Compound & Symmetry & System & Theory & Remark & Result \\
\hline
Pt & Fm-3m & dilute Mn solute & ML-r2SCAN & - & enthalpy of dissolution of the solute from its elemental form -2.15 eV \\
La0.5Bi0.5InO3/PbZr0.5Sn0.5O3 on SrTiO3(001) & - & - & an ML model of a dielectric-dependent hybrid+SOC & this method failed a lab check & conduction-band offset (PbZr$_{0.5}$Sn$_{0.5}$O$_{3}$ minus La$_{0.5}$Bi$_{0.5}$InO$_{3}$) -0.91 eV \\
BaTi$_{0.5}$Ge$_{0.5}$O$_{3}$–Y$_{0.5}$Bi$_{0.5}$ScO$_{3}$ heterointerface (substrate: KNbO$_{3}$(001)) & - & - & an ML model of a dielectric-dependent hybrid+SOC & this method failed a lab check & conduction-band offset (Y$_{0.5}$Bi$_{0.5}$ScO$_{3}$ minus BaTi$_{0.5}$Ge$_{0.5}$O$_{3}$) 0.83 eV \\
Ho2Mg2Te4Se & Cm & - & ML-r2SCAN & without LO-TO splitting & highest phonon wavenumber at q = 0 (without LO–TO splitting) 246 1/cm \\
PtSrAs & P2$_{1}$3, #198 & pair of As_Pt and Pt_As antisite defects, charge: 0 & ML-r2SCAN+rVV10 & - & site-exchange energy for two neighboring atoms 2.10 eV \\
CuCrHfS4 & P-1 & - & ML-r2SCAN+rVV10 & - & static dielectric constant κ 19.2 \\
a-Ge$_{22}$Te$_{78}$ (at.%) & - & - & an ML model of a learned potential & - & ρ 5.37 g/cm³ \\
InGe$_{3}$Te$_{4}$ & Pm$\bar{3}$m, #221 & vacancy-mediated Ge self-diffusion, ion charge: 2, path: the easiest & ML-HSE06 on a learned potential's paths & - & migration energy ΔE$_{m}$ 1.15 eV \\
SiO$_{2}$/HfO$_{2}$ (amorphous, oxide dipole layer with Al/Gd = 50/50) & - & - & ML-r2SCAN & a learned potential made the glass; this method failed a lab check; the HfO2 is largely crystalline & ΔV$_{T}$ -0.207 V \\
CoNb on amorphous HfSiO4 & - & - & ML-r2SCAN & a learned potential made the glass & W$_{sep}$ (unrelaxed) 1.81 J/m^2 \\
a-Hf$_{2}$Dy$_{2}$O$_{7}$/WSe$_{2}$ monolayer & - & - & ML-r2SCAN with hybrid band edges & a learned potential made the glass; this method failed a lab check; 4f levels left out & conduction-band offset (Hf$_{2}$Dy$_{2}$O$_{7}$ minus WSe$_{2}$) 2.33 eV \\
Ba$_{2}$SiSe$_{4}$ & Pnma, #62 & Si$_{\mathrm{Se}}$ & ML-r2SCAN+rVV10 with HSE06 band edges & further charges may be stable & (+/0) CTL above the VBM 1.35 eV \\
KTa$_{0.5}$Sb$_{0.5}$O$_{3}$–LaAl$_{0.75}$Lu$_{0.25}$O$_{3}$ heterointerface (substrate: YGa$_{0.25}$Lu$_{0.75}$O$_{3}$(001)) & - & - & an ML model of a dielectric-dependent hybrid+SOC & this method failed a lab check & valence-band offset (KTa$_{0.5}$Sb$_{0.5}$O$_{3}$ minus LaAl$_{0.75}$Lu$_{0.25}$O$_{3}$) -0.62 eV \\
GaIn$_{39}$Y$_{7}$O$_{12}$ & P6mm, #183 & - & ML-r2SCAN & - & predicted E$_{gap}$ 0.00 eV \\
Mn$_{11}$NiCa & C2/m, #12 & - & ML-r2SCAN & - & predicted E$_{gap}$ 0.00 eV \\
Y3PdZn3 & Imm2 & (130) surface & an ML model of the study of adsorption in HSE06 (starting from r2SCAN+rVV10's structures) & - & E$_{ads}$(S) from HSE06 -3.27 eV \\